Output of a DFT surrogate for materials that may not exist:

## In7GdNa14Rb2O20 (space group P-1)
ML-r²SCAN results
effective hole mass: 8.0 m_e

## C19H16CrO3Si (space group P-1)
ML-r2SCAN+rVV10 results
remark: without LO-TO splitting
highest optical phonon frequency at Γ: 3080 cm^-1

## NpIn7 (space group Fm-3m), (100) surface
ML-r²SCAN results
E_surf: 0.65 J/m2

## CaFeC (space group P4/nmm), (113) surface
ML-RPBE results
RPBE-calculated hydrogen adsorption energy ΔE_H*: -0.72 eV

## MgCu2COS3 (space group Cm), (010) slab, from the bulk band edges
ML-HSE06 results
E_vac − E_VBM: 6.01 eV

## a-SiO2/(Sn,Mg)O_x/a-HfO2 (Sn:Mg = 75:25 in the interlayer)
ML-r²SCAN results
remark: a learned potential made the glass; this method failed a lab check; the HfO2 is largely crystalline
threshold voltage shift: -0.097 V

## Re6Rh5Ta (space group Cmmm)
ML-r²SCAN results
estimated energy band gap: 0.00 eV

## film of CuAu(101) on MoN(10−10) (δ-MoN type)
ML-r2SCAN+rVV10 results
remark: this method failed a lab check
work of interfacial separation per unit area: 1.97 J/m2

## glassy 89.5WO3–7.7Y2O3–2.8P2O5 (mol%)
ML-r2SCAN+rVV10 results
remark: a learned potential made the glass
Young's modulus (Y): 39.0 GPa

## AlMg2SrBaLiN4 (space group P2_1/m), (100) slab
ML-r²SCAN results
E_surf: 0.85 J/m2

## DyLaO2Cl2 (space group P4/nmm), Dy-on-Cl antisite defect, at the chemical potential limit most favorable to the defect
ML-r2SCAN with HSE06 band edges results
remark: further charges may be stable
ΔH_f (E_F = E_VBM + E_g/2): 0.94 eV

## InGa2As3 (space group Cc), C on As's site
ML-HSE06 results
remark: further charges may be stable
trap level E_t − E_v (-/0): 0.02 eV